Machine-learning estimates, not calculations

formula	method	remark	work of separation per unit area [J/m2]
tetragonal K2UO4(001) with a rock-salt LaBi(100) overlayer	ML-estimated r2SCAN+rVV10	this method failed a lab check: work of separation	0.37
orthorhombic Ir2Si(100) with a cubic TiC(100) overlayer	ML-estimated r2SCAN+rVV10	-	3.56